Crystal  Space group  System  Method  Remark  Result
amorphous S54Al28Sc18 oxynitride with 20% N  -  -  an ML model of a learned potential  -  ρ 3.2 g/cm3
P63/mmc MoTe2(0001)/Fm-3m Li2Te(111)  -  -  ML-r²SCAN+rVV10  this method failed a lab check  work of separation per unit area 0.3 J/m2
In2GaSnPt2  Pm  -  ML-HSE06  -  estimated bandgap 0.0 eV
RbBeCuF6  P-31c  -  ML-r²SCAN+U  -  conduction-band effective mass 48 mₑ
amorphous Al53Zr47 oxynitride with 50% N  -  -  ML-r²SCAN+rVV10  a learned potential made the glass  formation energy relative to the pure elements -2.4 eV atom⁻¹
Ti2Zn5Al3  R-3m, No. 166  (10-110) face  ML-RPBE  -  H adsorption energy (RPBE) -0.4 eV
Sr2Au4Zn2Ga  I4/mmm, No. 139  -  ML-r²SCAN  -  bulk elastic modulus 69 GPa
amorphous Zn48Hf29In23 oxide  -  -  ML-r²SCAN+rVV10  a learned potential made the glass  ρ 7.2 g/cm3